Estimated by a model fitted to DFT

4H-SiC in P6_3mc, hexagonal, Be on the Si site neighboring Ga on the C site; ML-estimated HSE06; binding energy (positive if they attract) (between neutral defects) 2.95 eV
wurtzite AlN in P63mc, Nb on Al's site next to a vacancy of N; ML-HSE06; binding energy (positive if they attract) (Nb_Al(+2) + v_N(+1) → Nb_Al–v_N(+3)) -0.79 eV
corundum (Al2O3), Y on the Al site neighboring Ni at an interstitial site; ML-predicted HSE06; binding energy (positive if they attract) (Y_Al(0) + Ni_i(+3) → Y_Al–Ni_i(+3)) 0.31 eV
sphalerite ZnSe, Cl on the Se site neighboring S on the Se site; ML-estimated HSE06; binding energy (positive if they attract) (Cl_Se(+1) + S_Se(0) → Cl_Se–S_Se(+1)) 0.07 eV
HfSiO4 in I41/amd, Sb on Hf's site next to Y on Hf's site; surrogate HSE06; binding energy (positive if they attract) (Sb_Hf(+1) + Y_Hf(0) → Sb_Hf–Y_Hf(+1)) 0.08 eV
wurtzite GaN in P63mc, In on Ga's site next to a vacancy of Ga; surrogate HSE06; binding energy (positive if they attract) (between neutral defects) 0.11 eV
m-HfO2, Li on the Hf site neighboring Si on the Hf site; surrogate HSE06; binding energy (positive if they attract) (Li_Hf(0) + Si_Hf(0) → Li_Hf–Si_Hf(0)) 1.25 eV
beta-Ga2O3, gallium divacancy; estimated HSE06; binding energy (positive if they attract) (between neutral defects) 1.65 eV
tetragonal rutile SnO2, C on the O site neighboring Ti on the Sn site; surrogate HSE06; binding energy (positive if they attract) (Fermi level at the conduction band's bottom) -0.1 eV
alpha-SnO, Be on the Sn site neighboring F on the O site; estimated HSE06; binding energy (positive if they attract) (Fermi level at the valence band's top) 0.3 eV
quartz (SiO2) in P3_221, trigonal, Al on the Si site neighboring Li at an interstitial site; surrogate HSE06; binding energy (positive if they attract) (Al_Si(-1) + Li_i(-1) → Al_Si–Li_i(-2)) -0.27 eV
hexagonal La2O3 in P-3m1, Be on La's site next to Sr on La's site; surrogate HSE06; binding energy (positive if they attract) (Be_La(-1) + Sr_La(-1) → Be_La–Sr_La(-2)) 0.05 eV
bixbyite In2O3 in Ia-3, Na on In's site next to Na on In's site; ML-HSE06; binding energy (positive if they attract) (Na_In(-1) + Na_In(-1) → Na_In–Na_In(-2)) 0.65 eV
wurtzite ZnO, C on the O site neighboring Cu on the Zn site; surrogate HSE06; binding energy (positive if they attract) (between neutral defects) 0.6 eV
c-Si, Cl at an interstitial site neighboring K at an interstitial site; ML-predicted HSE06; binding energy (positive if they attract) (Fermi level at the conduction band's bottom) 0.57 eV
hexagonal BN, N-on-B antisite neighboring a B vacancy defect; ML-predicted HSE06; binding energy (positive if they attract) (N_B(+1) + v_B(0) → N_B–v_B(+1)) 2.27 eV
zinc-blende Si0.5Ge0.5, Bi on the Ge site neighboring P on the Si site, alloy with ordered site occupancy; surrogate HSE06; binding energy (positive if they attract) (between neutral defects) 0.5 eV
diamond-cubic Ge, substitutional Au neighboring substitutional Sn; ML-estimated HSE06; binding energy (positive if they attract) (Au_Ge(0) + Sn_Ge(0) → Au_Ge–Sn_Ge(0)) 0.18 eV
molybdenite (MoS2) in P6_3/mmc, hexagonal, Al on the Mo site neighboring Ta on the Mo site; ML-HSE06; binding energy (positive if they attract) (Fermi level at the valence band's top) -0.12 eV
m-ZrO2, Al on the Zr site neighboring Cl at an interstitial site; ML-HSE06; binding energy (positive if they attract) (Fermi level at the conduction band's bottom) 0.57 eV